Calculated results with some random noise added

Within approximate HSE06, C on O's site next to F on O's site in HfO2 (Pca21) is found to have a binding energy E_b for C_{O}^{0} + F_{O}^{+} → (C_{O}–F_{O})^{+} (isolated defects minus complex) of 0.29 eV. B on Si's site next to S on C's site in 4H-SiC (P63mc) was studied in approximate HSE06, where its binding energy E_b for E_F at the CBM (isolated defects minus complex) equals 1.47 eV.